Surrogate-model predictions

crystal; system; method; result
polar orthorhombic HfO2; Sr atom occupying a Hf site paired with a F_i interstitial; ML-HSE06; binding energy (Fermi level at the host's own trapped hole's level) 0.47 eV
4H-SiC; As_Si-Ti_C pair; estimated HSE06; binding energy of the complex formed via As_Si(+1) + Ti_C(+1) → As_Si–Ti_C(+2) 0.24 eV